Estimates for ideal, clean interfaces

Calculations on Ir(001) on HfC(001) (rock salt structure) with ML-predicted r²SCAN+rVV10 (remark: this method has passed no lab check, and failed one on pairs that react) yield a W_sep of 4.12 J/m^2.
With ML-predicted r²SCAN+rVV10, we obtain for tetragonal Hf₂Si(001) on top of γ-Ni(111) a W_sep of 4.67 J/m^2.
With ML-predicted r²SCAN+rVV10, we obtain for L12 ThRh₃(111) on top of cubic ZrIr₃(110) a W_sep of 4.26 J/m^2.
With ML-predicted r²SCAN+rVV10, we obtain for 413 MAX phase AlTi₄N₃(0001) on top of rhombohedral SbI₃(0001) (remark: this method failed a lab check: work of separation) a W_sep of 1.81 J/m^2.
Calculations on rhombohedral Al₄C₃(0001) on top of tetragonal K₂MgH₄(001) with ML-predicted r²SCAN+rVV10 yield a W_sep of 0.43 J/m^2.
Calculations on hexagonal Ti₂InN(0001) on top of tetragonal Nd₂O₂Te(103) with ML-predicted r²SCAN+rVV10 (remark: this method failed a lab check: work of separation) yield a W_sep of 2.07 J/m^2.
With ML-predicted r²SCAN+rVV10, we obtain for orthorhombic Cu₂GeTe₃(010) on top of cubic LaPb₃(100) a W_sep of 1.15 J/m^2.
Calculations on P-3m1 HfSe2(0001) on P4/nmm SrTiN2(001) with ML-predicted r²SCAN+rVV10 yield a W_sep of 0.63 J/m^2.
With ML-predicted r²SCAN+rVV10, we obtain for full-Heusler Co₂FeAl(110) on top of GdFeO3-type SrRuO₃(100) a W_sep of 2.55 J/m^2.
With ML-predicted r²SCAN+rVV10, we obtain for pyrochlore Bi₂Ru₂O₇(111) on top of rhombohedral MgPSe₃(0001) (remark: this method failed a lab check: work of separation) a W_sep of 0.64 J/m^2.
Calculations on hexagonal YCuO₂(112̄0) on top of tetragonal AgAlS₂(101) with ML-predicted r²SCAN+rVV10 yield a W_sep of 1.19 J/m^2.
Calculations on orthorhombic PtGeSe(010) on top of t-HfO₂(101) with ML-predicted r²SCAN+rVV10 yield a W_sep of 0.55 J/m^2.